Compound  Theory  Remark  Unrelaxed work of separation [J/m²]
Pt3Nb/a-Al2O3 gate stack, interfacial oxygen 7 nm⁻²  ML-DFT (r2SCAN)  a learned potential made the glass  2.6
Au3Bi/a-HfO2 gate stack  ML-DFT (r2SCAN)  a learned potential made the glass  0.5
crystalline AlMoN2/a-Al2O3 gate stack, interfacial oxygen 7 nm⁻²  ML-DFT (r2SCAN)  a learned potential made the glass  3.6
crystalline Mo3NbN4/a-HfO2 gate stack  ML-DFT (r2SCAN)  a learned potential made the glass  2.2